Estimates for ideal, clean interfaces

At the ML-predicted r2SCAN+rVV10 level, Pt₂Ge₃(100) [Pnma] grown on B₆P(01-12) [R-3m] (remark: this method failed a lab check: work of separation) shows a work of separation of 3 J/m2.

According to ML-predicted r2SCAN+rVV10, ZrW₂(110) [Fd-3m] grown on VTc(100) [Pm-3m] has a work of separation of 5.8 J/m2.